Predictions of a model fitted to DFT for real and hypothetical materials (not simulated directly):

compound	space group	system	functional	remark	result
monoclinic Cu$_{2}$Fe$_{9}$I$_{3}$O$_{28}$	P2, monoclinic	300 K	ML-r2SCAN+U	-	lattice thermal conductivity κ$_{pure}$ of isotopically pure material 7 W/m-K
monoclinic ZrLiRbSe$_{3}$	P2$_{1}$/m, monoclinic	-	ML-r2SCAN+rVV10	-	conduction-band effective mass 0.9 m_0
monoclinic Zn$_{5}$Si$_{2}$N$_{6}$	C2/c, monoclinic	-	ML-HSE06	-	ε$_{∞}$ 5.2
monoclinic MnAg$_{3}$Br$_{2}$F$_{6}$	C2/m, monoclinic	-	ML-r2SCAN+U+rVV10	-	plasma energy 1.3 eV
Pd2MnGe	Fm-3m	-	ML-r2SCAN	-	ΔH$_{f}$ -0.4 eV atom⁻¹
monoclinic C$_{4}$H$_{14}$F$_{4}$O$_{2}$Si	P2$_{1}$/c, monoclinic	-	ML-r2SCAN+rVV10	-	hole effective mass m$_{h}$* 16 m_0
junction between In$_{0.1875}$Ga$_{0.8125}$As$_{0.6875}$Sb$_{0.3125}$ and AlAs$_{0.8125}$P$_{0.1875}$ grown on InP(001)	-	-	ML-HSE06 + spin-orbit coupling	this method failed a lab check	hole barrier from In$_{0.1875}$Ga$_{0.8125}$As$_{0.6875}$Sb$_{0.3125}$ into AlAs$_{0.8125}$P$_{0.1875}$ 0.8 eV
tetragonal La$_{4}$K$_{2}$O$_{4}$Te$_{3}$	I4/mmm, tetragonal	300 K	ML-r2SCAN	-	lattice thermal conductivity κ$_{pure}$ of isotopically pure material 3 W/m-K
orthorhombic Sr$_{3}$Te$_{2}$S	Immm, orthorhombic	-	ML-r2SCAN+rVV10	-	estimated band-gap energy 2.1 eV
GeO$_{2}$–In$_{2}$O$_{3}$–SnO$_{2}$ glass (88.3 mol% GeO$_{2}$, 6.4 mol% In$_{2}$O$_{3}$, 5.3 mol% SnO$_{2}$)	-	-	ML-r2SCAN	a learned potential made the glass	DC dielectric constant 7.3
orthorhombic GaMn$_{2}$AgS$_{4}$	Pmn2$_{1}$, orthorhombic	neutral vacancy on the Ag sublattice, Ag-rich chemical potentials	ML-r2SCAN	-	energy of formation 1.3 eV
Mg on c-BN(110)	-	-	ML-r2SCAN with HSE06 band edges	this method failed a lab check	electron barrier height 2.5 eV